{"formula": "hexagonal BaNaN", "sg": "P63/mmc", "xc": "ML-r²SCAN", "cell volume per atom [Å³ per atom]": 22.5}